crystal & symmetry & system & theory & remark & result \\
\hline
GaAl7N8 & Cm & nitrogen-on-aluminum antisite & ML-HSE & further charges may be stable & transition level above valence band (+1/0) 2.24 eV \\
(311)-oriented Sr2AlPO6 surface & Fm-3m & - & ML-r²SCAN & - & surface energy 1.02 J/m2 \\
C16H16O5S & P-1 & tellurium-on-oxygen substitution & ML-DD-RSH-CAM & further charges may be stable & transition level above valence band (+1/0) 1.27 eV \\
CuP2Se & Pbca & iodine-on-selenium substitution & ML-r2SCAN+rVV10 with HSE06 band edges & further charges may be stable & transition level above valence band (0/-1) 0.91 eV \\